Surrogate-model predictions

{"compound": "wurtzite AlN", "system": "Li_i interstitial beside Mg substituting for Al", "method": "ML-estimated HSE06", "binding energy (positive if they attract) (between neutral defects) [eV]": 5.73}
{"compound": "monoclinic HfO2", "space_group": "P21/c", "system": "interstitial Na beside a F atom occupying an O site", "method": "estimated HSE06", "binding energy (positive if they attract) (Fermi level at the conduction band's bottom) [eV]": 0.63}